Predictions of a model fitted to DFT

## Y5Al2CoAg3 (space group I4/mcm), (411) surface
ML-DFT-r2SCAN results
vacuum work function: 3.3 eV

## Zn<sub>13</sub>TeS<sub>12</sub> (space group R-3, No. 148)
ML-r²SCAN+rVV10 results
formation enthalpy: -0.8 eV/atom

## a-Al–Si–O–N (20.7 at.% Al, 17.6 at.% Si, 52.4 at.% O and 9.3 at.% N)
ML-r²SCAN+rVV10 results
remark: a learned potential made the glass
gravimetric density: 2.8 g/cm3

## a-Si<sub>19.5</sub>Zn<sub>12.8</sub>Sn<sub>5.3</sub>O<sub>62.4</sub>
ML-r²SCAN+rVV10 results
remark: a learned potential made the glass
gravimetric density: 3.8 g/cm3

## amorphous La54Si37Nb9 oxynitride with 20% N
ML-DFT-r2SCAN results
remark: a learned potential made the glass
DC dielectric constant: 19

## Au<sub>3</sub>Ga<sub>3</sub>Al<sub>10</sub>Be<sub>2</sub> (space group R-3m, No. 166)
ML-DFT-r2SCAN results
estimated bandgap: 0.0 eV

## LaB<sub>6</sub>(111) [Pm-3m]/Ca<sub>3</sub>VN<sub>3</sub>(010) [Cmcm] interface
ML-r²SCAN+rVV10 results
remark: this method failed a lab check
interface separation energy: 1.0 J m-2

## GeV3 (space group Immm), neutral V vacancy, V-rich
ML-DFT-r2SCAN results
energy of formation: 1.8 eV

## a-P<sub>18.7</sub>Nb<sub>8.6</sub>Ge<sub>1.4</sub>O<sub>71.2</sub>
ML-DFT-r2SCAN results
remark: a learned potential made the glass
DC dielectric constant: 10

## CaV4O11 (space group P-1)
ML-DFT-r2SCAN results
static dielectric constant ε<sub>0</sub>: 16

## cesium hexachloroplatinate (100) (Fm$\bar{3}$m)/neodymium niobate (010) (C2/c)
ML-r²SCAN+rVV10 with HSE06 band edges results
remark: 4f levels left out
valence-band offset (Cs<sub>2</sub>PtCl<sub>6</sub> minus NdNbO<sub>4</sub>): 1.0 eV

## Pnma Mg2SiO4(010) on R3c BiAlO3(11-20)
ML-r²SCAN+rVV10 with HSE06 band edges results
valence-band offset (Mg<sub>2</sub>SiO<sub>4</sub> minus BiAlO<sub>3</sub>): -1.0 eV